Estimates for ideal, clean interfaces

* NbFeSb(100) on a Cu2HgSiTe4(001) substrate: ML-predicted r2SCAN+rVV10 work of separation W_sep 2.26 J/m^2
* P42/mnm IrO2(101) on Pm-3m MgAg(111): ML-predicted r2SCAN+rVV10 work of separation W_sep 3.18 J/m^2
* P-3m1 La2O2S(01-11) on P-3m1 La2O2Se(01-11): ML-predicted r2SCAN+rVV10 work of separation W_sep 1.45 J/m^2
* Li(111) on a Mo5Si3(110) substrate: ML-predicted r2SCAN+rVV10 work of separation W_sep 2.5 J/m^2
* TaRu(111) on a BaCu2S2(100) substrate: ML-predicted r2SCAN+rVV10 (remark: this method failed a lab check: work of separation) work of separation W_sep 3.39 J/m^2
* β-W(110) on a PdAs2(110) substrate: ML-predicted r2SCAN+rVV10 work of separation W_sep 3.8 J/m^2
* Ni5Ge3(100) on a NaF(100) substrate: ML-predicted r2SCAN+rVV10 (remark: this method failed a lab check: work of separation) work of separation W_sep 0.65 J/m^2
* Zn(0001)/N-terminated Ta2N(−12−11) interface: ML-predicted r2SCAN+rVV10 (remark: this method has passed no lab check, and failed one on pairs that react) work of separation W_sep 2.08 J/m^2
* P4/mmm FePt(001) on Fm-3m NiSi2(110): ML-predicted r2SCAN+rVV10 work of separation W_sep 4.02 J/m^2
* ZnAl2Te4(100) on an AgBr(100) substrate: ML-predicted r2SCAN+rVV10 work of separation W_sep 0.31 J/m^2
* Rb2CaH4(001) on an In2O3(100) substrate: ML-predicted r2SCAN+rVV10 work of separation W_sep 1.42 J/m^2
* InSe(0001) [P6_3/mmc] on a Sr4As2O(001) substrate: ML-predicted r2SCAN+rVV10 work of separation W_sep 0.44 J/m^2
* ZnTe(110) on a rhombohedral LaAlO3(11-20) substrate: ML-predicted r2SCAN+rVV10 work of separation W_sep 0.7 J/m^2
* Bi3Se4(0001) on a V3Si(111) substrate: ML-predicted r2SCAN+rVV10 work of separation W_sep 3.22 J/m^2
* MoP(10-10) on a TaB2(0001) substrate: ML-predicted r2SCAN+rVV10 work of separation W_sep 4.35 J/m^2
* Ni3Sn4(20-1) on a CoGa(110) substrate: ML-predicted r2SCAN+rVV10 work of separation W_sep 2.54 J/m^2
* Au(001)/GaN(11−20) interface: ML-predicted r2SCAN+rVV10 (remark: this method failed its lab check) work of separation W_sep 1.46 J/m^2
* HoRh(100) on a CuInS2(110) substrate: ML-predicted r2SCAN+rVV10 (remark: this method failed a lab check: work of separation) work of separation W_sep 2.55 J/m^2
* Nb5Se4(100) on a VTc(110) substrate: ML-predicted r2SCAN+rVV10 work of separation W_sep 1.94 J/m^2
* W5Si3(100) on a LiPd(0001) substrate: ML-predicted r2SCAN+rVV10 work of separation W_sep 3.1 J/m^2
* LiGa(110) on a PdGa(110) substrate: ML-predicted r2SCAN+rVV10 work of separation W_sep 2.14 J/m^2
* Ir(100) on a KH(110) substrate: ML-predicted r2SCAN+rVV10 (remark: this method failed a lab check: work of separation) work of separation W_sep 1.81 J/m^2
* Cd(0001)/Ti-terminated Ti2GaC(0001) interface: ML-predicted r2SCAN+rVV10 (remark: this method has passed no lab check, and failed one on pairs that react) work of separation W_sep 3.12 J/m^2
* FeAl6(111) on a Ni3Si(100) substrate: ML-predicted r2SCAN+rVV10 work of separation W_sep 4.81 J/m^2
* Nb3Se4(11-20) on a CaAgAs(10-10) substrate: ML-predicted r2SCAN+rVV10 (remark: this method failed a lab check: work of separation) work of separation W_sep 1.05 J/m^2
* PtS(110) on a SrCO3(001) substrate: ML-predicted r2SCAN+rVV10 work of separation W_sep 1.09 J/m^2
* hexagonal MoS2(0001) on a MgRh2O4(100) substrate: ML-predicted r2SCAN+rVV10 work of separation W_sep 0.69 J/m^2
* Pd5B2(100) on a Ta2N(10-10) substrate: ML-predicted r2SCAN+rVV10 work of separation W_sep 4.15 J/m^2
* TiC(100) on a PbF2(111) substrate: ML-predicted r2SCAN+rVV10 (remark: this method failed a lab check: work of separation) work of separation W_sep 0.85 J/m^2
* YB12(110) on a Ta(110) substrate: ML-predicted r2SCAN+rVV10 work of separation W_sep 5.47 J/m^2
* Y2O3(110) on an YAlO3(100) substrate: ML-predicted r2SCAN+rVV10 work of separation W_sep 1.89 J/m^2
* CuPN2(110) on a ZrS2(0001) substrate: ML-predicted r2SCAN+rVV10 work of separation W_sep 0.55 J/m^2